Estimates, from a fitted model

Columns: ML-estimated microhardness [GPa]; ML-estimated Debye temperature Θ_D [kelvin]
ZrN0.837C0.093, 20.7 570
Zr2.23Pd2Ge0.77, 8.0 280
B6H3Se2S, 3.98 320
Li5Sb3F14, 1.89 300
Rh3F, 2.68 390
AlBTe (#63), 5.2 310
Pb0.92Bi0.07Nb1.93Ti0.08Ta0.01O6, 4.71 360
Al2Ta5Ge, 11.1 320